Calculated results with some random noise added

## beta-Ga2O3 (C2/m), Ge on Ga's site next to Zn on Ga's site
approximate HSE06 results
association energy (Ge_Ga• + Zn_Ga′ → (Ge_Ga–Zn_Ga)×, positive if bound): 0.88 eV